Rough figures, taken from calculations and perturbed at random.

With approximate DFT-r2SCAN, the segregation energy E$_{seg}$ from the Si$_{0.5}$Ge$_{0.5}$ interior for Bi_Ge or Bi_Si at the Si$_{0.5}$Ge$_{0.5}$/Si(001) interface (sheet concentration of 0.84×10¹⁴ atoms/cm²) (remark: the alloy is an ordered stand-in) is about 0.0 eV.
Within the approximate HSE06 + SOC approximation, the conduction band offset E$_c$(second layer) − E$_c$(first layer) for the interface of GaAs with Al$_{0.1875}$Ga$_{0.8125}$As$_{0.75}$P$_{0.25}$ (substrate: GaAs(001)) takes the value about 0.22 eV.
The approximate DFT-r2SCAN segregation energy at the most favorable site for Pt with K in solid solution (800 K) is -2.8 eV.
For the upper bound for the barrier height of long-range 3-D migration for B$_{\mathrm{i}}$ migration in wurtzite ZnO (charge state +3), the approximate DFT-r2SCAN value is about 1.55 eV.
The trap level E$_t$ − E$_v$ (-/2-) for Mg on Ga's site next to N on O's site in beta-Ga2O3 (C2/m), according to approximate PBE0, is about 3.7 eV.
System: N on O's site next to Sr on Zr's site in monoclinic ZrO2 (P21/c); functional: approximate DFT-HSE06; trap depth E$_c$ − E$_t$ (3+/2+): 3.4 eV.
Note that the approximate DFT-r2SCAN segregation energy E$_{seg}$ from the In$_{0.5}$Ga$_{0.5}$As interior for Cu as an interstitial at the interface of In0.5Ga0.5As on InP(001) (1.43×10¹⁴ per cm²) is 0.03 eV.
The binding energy for neutral defects (positive means attraction) that approximate DFT-HSE06 assigns to a titanium–scandium defect pair (TiAl–ScAl) in w-AlN is 0.03 eV.
For the separation work for P4/nmm BiOBr(001) on C2/c Y2MoO6(100), the approximate r2SCAN+rVV10 value is about 1.42 J/m2.
Method: approximate DFT-HSE06; property: binding energy for neutral defects (positive means attraction); structure: Zn on Si's site next to a vacancy of Si in diamond cubic Si (Fd-3m); value: about 1.97 eV.
In the approximate r2SCAN+rVV10 with HSE06 band edges description of trigonal SiO$_2$(10$\bar{1}$0) on a BaI$_2$(101) substrate, the valence band offset E$_v$(film) − E$_v$(substrate) is about -2.59 eV.
We consider R3m InSe(0001) on Pmc21 ScAlN2(010) [wurtzite (10-10)], for which the approximate r2SCAN+rVV10 with HSE06 band edges conduction band offset E$_c$(film) − E$_c$(substrate) is -3.4 eV.
